Estimates from a network trained on simulations (not first-principles results).

ML-r²SCAN+rVV10 run on AgAl5Se8 [P-42m] finished: electron effective mass m* = 0.3 m_0
ML-HSE06 with spin–orbit coupling run on GaAs/ZnS0.125Se0.875 on GaAs0.125P0.875(110) (remark: this method failed a lab check) finished: valence band step from ZnS0.125Se0.875 to GaAs = 1.1 eV
ML-r²SCAN+rVV10 run on 2L-BiTe (remark: this method failed a lab check) finished: separation work = 0.33 J m-2
ML-r²SCAN+rVV10 run on Rb2PaI2Br4 [I4/mmm, no. 139] finished: predicted E_g = 1.1 eV